Task: estimate the ML-r2SCAN shifted to the HSE06 gap result for Ca4PNTe (space group Cmcm).
Answer: zero-frequency electronic refractive index 2.56